{"formula": "PaAl3", "sg": "Pm-3m", "xc": "ML-PBEsol", "G-modulus [GPa]": 71}
{"formula": "amorphous SiO2/HfO2 with an oxide layer of Ge", "xc": "ML-r2SCAN", "remark": "a learned potential made the glass; this method failed a lab check; the HfO2 is largely crystalline", "shift in threshold voltage [V]": -0.060}